# Learned estimates of DFT results for possibly hypothetical materials

a tetragonal Al2In3Ga6Ni8Bi(100) slab (space group I-4m2) was studied in ML-r2SCAN meta-GGA, where its adsorption energy of H by r2SCAN equals -0.47 eV.

Within ML-r2SCAN meta-GGA, a monoclinic ordered Rb0.5Li1.5S(001) slab (space group C2/m) is found to have an adsorption energy of H by r2SCAN of 1.32 eV.

The (110) surface of La2Co2Si (space group C2/c) was studied in ML-RPBE, where its adsorption energy of H by RPBE equals -0.64 eV.

Within an ML model of the study of adsorption in HSE06 (starting from r2SCAN's structures), a monoclinic K2IrO4(011) slab (space group C2/m) is found to have an adsorption energy of F by HSE06 of 1.03 eV.

Within an ML model of the study of adsorption in HSE06 (starting from r2SCAN's structures), a tetragonal YRhCd2(110) slab (space group P4mm) is found to have an adsorption energy of H by HSE06 of -0.62 eV.

Within ML-RPBE, the (001) surface of Ag3BiS4 (space group C2/m) is found to have an adsorption energy of C by RPBE of 3.89 eV.

Within ML-r2SCAN meta-GGA, a hexagonal Cu2HfSb(10-12) slab (space group P63/mmc) is found to have an adsorption energy of CO by r2SCAN of -1.82 eV.

a monoclinic ordered Ga0.5Al1.5Te3(001) slab (space group Pm) was studied in an ML model of the study of adsorption in HSE06+D4 (starting from r2SCAN's structures), where its adsorption energy of O by HSE06+D4 equals 0.55 eV.

Within an ML model of the study of adsorption in HSE06+D4 (starting from r2SCAN's structures), the (010) surface of BaSr3Ir (space group Pmn21) is found to have an adsorption energy of C by HSE06+D4 of 2.91 eV.

Within an ML model of the study of adsorption in HSE06+D4 (starting from r2SCAN's structures), the (010) surface of Y3Ni4In2 (space group C2/m) is found to have an adsorption energy of O by HSE06+D4 of -2.32 eV.

an orthorhombic SrTl2O4(001) slab (space group Pnma) was studied in ML-r2SCAN meta-GGA, where its adsorption energy of H by r2SCAN equals -1.21 eV.

Within ML-RPBE, a rhombohedral Ga2Co3Zn(0001) slab (space group R-3m) is found to have an adsorption energy of H by RPBE of -0.47 eV.

a hexagonal Tb2Tc3In(0001) slab (space group P63/mmc) was studied in an ML model of the study of adsorption in HSE06 (starting from r2SCAN's structures), where its adsorption energy of H by HSE06 equals -0.79 eV.

a tetragonal Cu2IrBe2(001) slab (space group I4/mmm) was studied in ML-RPBE, where its adsorption energy of CO by RPBE equals -0.90 eV.

a monoclinic Nb2HgGeSe3S(010) slab (space group Cm) was studied in an ML model of the study of adsorption in HSE06+D4 (starting from r2SCAN's structures), where its adsorption energy of O by HSE06+D4 equals -0.23 eV.

Within an ML model of the study of adsorption in HSE06 (starting from r2SCAN+rVV10's structures), a rhombohedral indium(II) oxide(0001) slab (space group R3m) is found to have an adsorption energy of C by HSE06 of 4.63 eV.